{"compound": "Sb(0001)/zircon-type HfSiO4(100)", "method": "ML-r2SCAN+rVV10", "remark": "this method failed a lab check", "work of separation [J/m²]": 0.35}
{"compound": "intermetallic Sr3CuSn2", "space_group": "Pnma", "method": "ML-DFT-r2SCAN", "estimated energy gap [eV]": 0.00}
{"compound": "InAs(001)–InP3 interface", "method": "ML-DFT-r2SCAN", "interfacial energy γ [J/m²]": 0.77}
{"compound": "amorphous Si69Ti19Na12 oxide", "method": "ML-r2SCAN+rVV10", "remark": "a learned potential made the glass", "density ρ [g cm⁻³]": 2.47}